## (01$\bar{1}$3)-oriented trigonal Mg$_2$Ga$_2$Te$_5$ surface (space group P$\bar{3}$m1, no. 164)
ML-r2SCAN results
ionisation energy: 5.1 eV

## NaTaO$_3$/SrTiO$_3$ grown on KTa$_{0.25}$Nb$_{0.75}$O$_3$(001)
an ML model of a dielectric-dependent hybrid+SOC results
remark: this method failed a lab check
VBO (NaTaO$_3$ − SrTiO$_3$): -0.4 eV

## α-In$_2$Se$_3$ monolayer (octahedral In down) contacted by Mg(10$\bar{1}$0)
ML-r2SCAN+rVV10 results
unrelaxed interfacial cleavage energy: 2.4 J/m2

## cubic CrRhAl$_2$ (space group Fm$\bar{3}$m, no. 225)
ML-r2SCAN results
formation enthalpy: -0.7 eV atom⁻¹

## HfSe$_2$ monolayer contacted by TaS$_2$
ML-r2SCAN+rVV10 results
unrelaxed interfacial cleavage energy: 0.3 J/m2

## a-Ge–As–Se (18 at.% Ge, 9 at.% As and 73 at.% Se)
ML-r2SCAN+D3 results
remark: a learned potential made the glass
estimated bandgap without tail states: 1.8 eV

## Lu$_3$Sn in contact with ZrO$_2$
ML-r2SCAN results
remark: a learned potential made the glass; this method failed a lab check
effective metal work function: 3.6 eV

## hexagonal Na$_2$Rh$_{12}$As$_7$ (space group P$\bar{6}$, no. 174), neutral vacancy on the arsenic sublattice, As-rich limit
ML-r2SCAN results
formation enthalpy: 2.8 eV

## a-Bi-Si-O-N (cation ratio Bi:Si = 83:17, N/(N+O) = 0.37)
ML-r2SCAN results
remark: a learned potential made the glass
low-frequency dielectric constant: 26

## CdMoTeO6 (space group P-421m)
ML-r2SCAN+U results
shear modulus: 27 GPa

## a-Si-Mg-Sc-O-N (cation ratio Si:Mg:Sc = 43:35:22, N/(N+O) = 0.21)
ML-r2SCAN results
remark: a learned potential made the glass
energy of formation per atom: -2.7 eV atom⁻¹

## C14H18F2N6O6 (space group P-1), N on F's site
ML-HSE06 results
remark: further charges may be stable
(0/1-) CTL above the VBM: 2.8 eV